Estimates for ideal, clean interfaces

Pa-3 PdSb2(100) on P-3m1 La2O3(0001) was studied in surrogate r2SCAN+rVV10 (remark: this method failed a lab check: work of separation), where its interface separation energy equals 0.47 J/m^2.
Within surrogate r2SCAN+rVV10, P63/mmc Ti(0001) on P-62m CaP(10-10) (remark: this method failed a lab check: work of separation) is found to have an interface separation energy of 2.7 J/m^2.
Ni(111) on Al-ended Ta2AlC(0001) (211 MAX structure) was studied in surrogate r2SCAN+rVV10 (remark: this method has passed no lab check, and failed one on pairs that react), where its work of interfacial separation per unit area equals 4.49 J/m^2.
the K2PtCl6(110)/BaSnO3(110) interface was studied in surrogate r2SCAN+rVV10, where its interface separation energy equals 0.36 J/m^2.
the LiCl(100)/CdUO4(010) interface was studied in surrogate r2SCAN+rVV10, where its interface separation energy equals 0.45 J/m^2.
P63/mmc AuSn(0001) on P63/mmc LaSeF(10-12) was studied in surrogate r2SCAN+rVV10 (remark: this method failed a lab check: work of separation), where its interface separation energy equals 1.07 J/m^2.
the Ta2N(10-10)/KBrO3(11-20) interface was studied in surrogate r2SCAN+rVV10 (remark: this method failed a lab check: work of separation), where its interface separation energy equals 4.98 J/m^2.
Within surrogate r2SCAN+rVV10, Fm-3m Yb(111) on P63/mmc Zr(10-11) is found to have an interface separation energy of 2.08 J/m^2.